Within ML-r²SCAN+rVV10, RbSc4AlZnTe9 [P63, no. 173] is found to have a hole mass (along c) of 1.34 m_e.

Within ML-r2SCAN, Rb4AsIr2Te10 [Cmc21, no. 36] is found to have a hole mass (along c) of 1.25 m_e.

Within ML-r2SCAN, Na2Pt(FN)4Br2 [P21/c] is found to have a hole mass (along c) of 4.3 m_e.

Within ML-r2SCAN, Rb8Mg3Zn4NiF24 [P4/mmm, no. 123] is found to have a hole mass (along c) of 5.6 m_e.

Within ML-r²SCAN+U, Ca4Zr7MnFe7H42F10 [P-1, no. 2] is found to have a hole mass (along c) of 9.5 m_e.

Within ML-r2SCAN, alpha-NbO(PO4) is found to have a hole mass (along c) of 2.50 m_e.

(N2H5)(H2CO4) [P212121, no. 19] was studied in ML-r²SCAN+rVV10, where its hole mass (along c) equals 13.5 m_e.

Within ML-r²SCAN+rVV10, Rb2GePd2S4 [Fmmm, no. 69] is found to have a hole mass (along c) of 3.3 m_e.

KCaAlF6 [P-31c, no. 163] was studied in ML-r2SCAN, where its hole mass (along c) equals 21.3 m_e.

Within ML-r²SCAN+U, MgNiPbF6 [P312, no. 149] is found to have a hole mass (along c) of 1.44 m_e.

Within ML-r2SCAN, InGeSbO6 [P42nm, no. 102] is found to have a hole mass (along c) of 2.06 m_e.

Within ML-r2SCAN, Rb2Cu2S3 [Pnma] is found to have a hole mass (along c) of 10.9 m_e.

Within ML-r2SCAN, Cs4BaV4Ag3F24 [C2/m] is found to have a hole mass (along c) of 17.7 m_e.

Within ML-r²SCAN+U, Ca8Fe5Ga3O20 [P1] is found to have a hole mass (along c) of 1.38 m_e.

Li4Al4TePd3O16 [P-1, no. 2] was studied in ML-r²SCAN+U, where its hole mass (along c) equals 5.0 m_e.

BiYS3 [P-6c2, no. 188] was studied in ML-r2SCAN, where its hole mass (along c) equals 0.49 m_e.

Within ML-r²SCAN+rVV10, Rb4MgCu2S4 [Pmmm, no. 47] is found to have a hole mass (along c) of 7.2 m_e.

Within ML-r²SCAN+rVV10, LiNa5I2Cl4 [Cmcm, no. 63] is found to have a hole mass (along c) of 5.0 m_e.

Within ML-r2SCAN, Cs2SrTa6Cl18 [R-3] is found to have a hole mass (along c) of 5.4 m_e.

BaGeF4 [Pmn21, no. 31] was studied in ML-r²SCAN+U, where its hole mass (along c) equals 3.5 m_e.

Within ML-r2SCAN, KMg2P5O15 [Pc, no. 7] is found to have a hole mass (along c) of 9.6 m_e.

BaY2Ta2O9 [I4/mmm, no. 139] was studied in ML-r2SCAN, where its hole mass (along c) equals 5.3 m_e.

Within ML-r2SCAN, CaB2O4 [C2/c, no. 15] is found to have a hole mass (along c) of 1.98 m_e.

Y2MoO6 [P42/mnm] was studied in ML-r2SCAN, where its hole mass (along c) equals 2.57 m_e.

BaCoN3 [R-3] was studied in ML-r2SCAN, where its hole mass (along c) equals 2.40 m_e.

Within ML-r²SCAN+U, Ba3MnTa4O15 [P-4, no. 81] is found to have a hole mass (along c) of 5.3 m_e.

BaLuC4N7 [P63mc, no. 186] was studied in ML-r2SCAN, where its hole mass (along c) equals 1.60 m_e.

KNbF6 [P42/mcm, no. 132] was studied in ML-r2SCAN, where its hole mass (along c) equals 13.4 m_e.

Rb2Li4UO6 [Pmn21, no. 31] was studied in ML-r2SCAN, where its hole mass (along c) equals 4.3 m_e.

MgVO3 [Pnma, no. 62] was studied in ML-r²SCAN+U, where its hole mass (along c) equals 4.3 m_e.

Dy4Ge3S12 [R3c, no. 161] was studied in ML-r2SCAN, where its hole mass (along c) equals 2.17 m_e.

Within ML-r²SCAN+rVV10, RbTl2LaBr6 [R3, no. 146] is found to have a hole mass (along c) of 3.7 m_e.